These calculated values have been blurred a little, so none is exact

Formula  Space group  Case  Functional  (0/1+) level relative to the valence band maximum [eV]
α-quartz SiO$_2$  P3$_2$21, #154  F$_{\mathrm{i}}$–H$_{\mathrm{i}}$ center  approximate HSE06 hybrid DFT  -0.29